# Values estimated by a neural network for materials that may not exist

We ran ML-r2SCAN+rVV10 on Sr2MgZrSe5 in Cmc21 and found that its hole mass is 1.06 m_e.
When F vacancy in Cs2LiBiF6 in Fm-3m is calculated with ML-DFT-HSE06 (remark: further charges may be stable), the transition level above valence band (+1/0) is 4.01 eV.
When the InAs/CdSe heterojunction, strained to CdSe (001) is calculated with ML-HSE06+SOC (remark: this method failed a lab check), the hole barrier from the first layer into the second is 0.77 eV.
We ran ML-r2SCAN+U on ZnNiFe4O8 in R-3 (remark: without LO-TO splitting) and found that its top optical phonon is 667 cm⁻¹.
We ran ML-DFT-HSE06 on orthorhombic thallium vanadium sulfide TlV2S4 in Imm2, #44 and found that its estimated band gap is 0.87 eV.
We ran ML-DFT-r2SCAN on Cu4HgZnSi2S8 in P-42m and found that its static permittivity is 11.3.
We ran ML-DFT-r2SCAN on Ca2V2O7 in P-1 and found that its hole mass is 8.9 m_e.
When a cubic ErAuSn(110)/rhombohedral NaTmS2(10-14) junction is calculated with ML-r2SCAN+rVV10 with HSE06 band edges (remark: 4f levels left out), the valence offset (film less substrate) is 2.55 eV.
When a single niobium impurity atom in tetragonal aluminum in I4/mmm, #139 is calculated with ML-DFT-r2SCAN, the heat of solution from its element is -1.05 eV.
We ran ML-DFT-r2SCAN on ZrO2 with a crystalline Os overlayer, with 7 O/nm² at the interface (remark: a learned potential made the glass; this method failed a lab check) and found that its effective work function is 5.44 eV.
We ran an ML model of the study of adsorption in HSE06+D4 (starting from r2SCAN's structures) on the (110) surface of Bi3RhO6 in Cmc21 and found that its adsorption energy of S by HSE06+D4 is -0.01 eV.
When amorphous Se45Si14Te31S10 is calculated with an ML model of a learned potential, the density is 4.11 g/cm³.
We ran ML-DFT-r2SCAN on a cubic intermetallic LaCu4Au(210) slab in F-43m, #216 and found that its work function is 3.48 eV.
We ran ML-r2SCAN with hybrid band edges on the Al0.6La0.4O1.5–InP interface (remark: a learned potential made the glass; this method failed a lab check) and found that its electron barrier is 2.83 eV.
We ran ML-r2SCAN+rVV10 on monoclinic C3H9Cl4SSb in C2/c, #15 and found that its hole mass is 3.10 m_e.
When a cubic intermetallic MnNiRhAl(111) slab in F-43m, #216 is calculated with ML-DFT-r2SCAN, the adsorption energy of H by r2SCAN is -0.65 eV.